# Estimates from a network trained on simulations (not first-principles results)

When monoclinic Mo3NiCa4O12 (space group P2_1/c, no. 14) is calculated with ML-r²SCAN+U, the shear modulus is 80 GPa. We ran ML-DFT-PBEsol on tetragonal MgErCaGe2H9 (space group I-4m2, no. 119) and found that its shear modulus is 34 GPa.